Machine-learning estimates, not calculations

We ran ML-estimated hybrid DFT (HSE06) on a defect pair of oxygen-site nitrogen and gallium-site strontium in beta-Ga2O3 and found that its E_bind (neutral defects, energy released on pairing) is 1.07 eV.